Estimated by a model fitted to DFT

Q: What does surrogate r2SCAN+rVV10 give for NbTe₄ (100)/CoO (100) (remark: this method failed a lab check: work of separation)?
A: The work of separation is 0.7 J/m².

Task: estimate the surrogate r2SCAN+rVV10 result for Hf(0001) on CaZrO3(001) (orthorhombic perovskite structure) (remark: this method failed a lab check: a work of adhesion's change between two substrates).
Answer: work of separation 2.3 J/m²

Q: What does surrogate r2SCAN+rVV10 give for Hf (0001)/ZnGa₂Se₄ (100) (remark: this method failed a lab check: work of separation)?
A: The work of separation is 2.1 J/m².

Task: estimate the surrogate r2SCAN+rVV10 result for body-centered cubic W (110)/tetragonal MoO₂ (100).
Answer: work of separation 3.3 J/m²

Task: estimate the surrogate r2SCAN+rVV10 result for I4/m Nb4N5(001) on Fm-3m LaSe(100).
Answer: work of separation 1.6 J/m²

Q: What does surrogate r2SCAN+rVV10 give for Pb (001) bonded to HfO₂ (100) (polar orthorhombic hafnia structure) (remark: this method failed a lab check: a work of adhesion's change between two substrates)?
A: The work of separation is 0.4 J/m².

Q: What does surrogate r2SCAN+rVV10 give for Ru (0001)/YPt₂ (110)?
A: The work of separation is 3.7 J/m².

Task: estimate the surrogate r2SCAN+rVV10 result for Er (10-11)/MgO₂H₂ (0001) (remark: this method failed a lab check: work of separation).
Answer: work of separation 0.8 J/m²

Q: What does surrogate r2SCAN+rVV10 give for HoTl (111)/CaGe₂O₅ (010) (remark: this method failed a lab check: work of separation)?
A: The work of separation is 2.3 J/m².

Task: estimate the surrogate r2SCAN+rVV10 result for P2/c ScNbO4(010) on Fd-3m C(110).
Answer: work of separation 0.9 J/m²

Task: estimate the surrogate r2SCAN+rVV10 result for ErMg (100)/Fe₄N (100).
Answer: work of separation 3.2 J/m²

Q: What does surrogate r2SCAN+rVV10 give for Se (10-10)/Ge₂Sb₂Te₅ (0001)?
A: The work of separation is 0.2 J/m².

Task: estimate the surrogate r2SCAN+rVV10 result for NiB (111)/CuMnAs (100).
Answer: work of separation 2.5 J/m²

Task: estimate the surrogate r2SCAN+rVV10 result for ZrSi₂ (010)/AgAlTe₂ (110) (remark: this method failed a lab check: work of separation).
Answer: work of separation 1.6 J/m²

Q: What does surrogate r2SCAN+rVV10 give for AgMg (110) bonded to CdF₂ (111) (fluorite type) (remark: this method failed a lab check: a work of adhesion's change between two substrates)?
A: The work of separation is 1.5 J/m².

Task: estimate the surrogate r2SCAN+rVV10 result for Fm-3m Cu(111) on Fd-3m LaMg2(111).
Answer: work of separation 2.5 J/m²